Surrogate-model predictions

ML-estimated r2SCAN run on SiC (space group F-43m), vacancy-assisted O on C sites (with V_C) carrying total charge 0, 3C finished: migration energy = 3.95 eV